Cu2 Mg4 Pt6 Sr2 Y5 [Amm2]
functional: ML-r2SCAN
bare conduction-electron plasma energy E_p: 3.24 eV

Ga2 O1 Se2 [C2/m]
functional: ML-r2SCAN+rVV10
zone-center wavenumber ν_LO of the highest longitudinal mode: 742 1/cm

Mg3RhPd2Mn3 [P-62m]
functional: ML-r2SCAN
ε_2 at 1.5 eV excluding the intraband (Drude) term: 22.8

Sc3N3GeP2 [P-62m]
functional: ML-r2SCAN
ε_2 at 3 eV excluding the intraband (Drude) term: 10.5

Cd1 Nd2 Rh2 [P4/mbm]
functional: ML-r2SCAN
C_abs/V of a small sphere in water (400–700 nm): 14.3 μm²/μm³

Ba1 Ru2 Sn2 [P21/m]
functional: ML-r2SCAN
real relative permittivity (n² − k²) at 633 nm: -2.7

Ba1 F12 P2 [C2]
functional: ML-r2SCAN+rVV10
transverse wave speed c_T: 1.48 km s⁻¹

Be3 H9 Y1 [P31c]
functional: ML-r2SCAN
Young's modulus: 71 GPa

Au1 K2 O1 Rb1 [P4/mmm]
functional: ML-r2SCAN+rVV10 shifted to the HSE06 gap
optical absorption coefficient for vertical transitions at a wavelength of 589 nm: 6.9 per μm

Im-3m Cs(110) on P-4m2 Ga2AsP(112) [zincblende (110)]
functional: ML-r2SCAN+rVV10 with HSE06 band edges
remark: this method failed a lab check
E_F − E_v at the interface: 0.97 eV

O8 P2 Sc1 Ti1 [C2]
functional: ML-r2SCAN+U shifted to the HSE06 gap
Abbe number: 41.7

Fm-3m Ag(110) on Pbcm CaNb2O4(010)
functional: ML-r2SCAN+rVV10
interfacial dipole energy: 1.81 eV